Estimates, from a fitted model

Columns: ML-estimated work function Φ [electron volts]; ML-estimated Debye temperature θ_D [K]; ML-estimated bulk modulus B [gigapascals]; ML-estimated thermal conductivity [W m⁻¹ K⁻¹]; ML-estimated indentation hardness [GPa]
K1.9Li0.1PtC4Br2N4 = 4.8, 174, 14.0, 1.33, 1.28
CaPdS2 = 4.7, 285, 60, 3.37, 2.61
V2Te = 4.1, 296, 78, 6.9, 3.53
Ca2Ag = 2.8, 212, 29.6, 55, 1.16
Er0.25Gd0.75 = 3.2, 176, 38.9, 6.9, 0.69
SrCe2WO6 = 2.6, 364, 126, 2.37, 8.2
CuPdO2 = 5.7, 340, 156, 11.6, 5.6
TlBi0.66Sb0.34Te2 = 4.8, 158, 35.6, 0.79, 0.52
SnAs2H5Br3O (Pm-3m) = 4.7, 160, 11.3, 0.83, 1.12
MgSe9 = 4.9, 170, 17.9, 0.90, 1.03
TlBi(AsS3)2 = 5.1, 185, 25.9, 0.60, 0.90
GePt2 = 5.1, 236, 198, 67, 4.08
BaCo = 2.3, 127, 20.3, 2.07, 1.35
SrCeSF = 2.2, 279, 66, 2.02, 3.51
Bi2SO4 = 5.1, 226, 43.1, 1.26, 2.82
YbAu1.2Al8Si3.8 = 4.3, 379, 90, 22.9, 5.8